{"formula": "double perovskite WCoCa₂O₆", "case": "at T = 300 K", "xc": "ML-r2SCAN+U", "4ph percentage of the scattering rate of heat-carrying modes": 6}
{"formula": "Zn₃Ag₂Rh", "sg": "C2/c, no. 15", "xc": "ML-r2SCAN meta-GGA", "reflectivity for light of wavelength 650 nm [%]": 64}
{"formula": "Be₃LiNOF₈", "sg": "R3, no. 146", "xc": "ML-r2SCAN+U", "F_vib including zero-point energy at 200 K [meV per atom]": 69}
{"formula": "Hf5TaMo3C9", "sg": "P2/m", "xc": "ML-r2SCAN meta-GGA", "Debye temperature TD [K]": 599}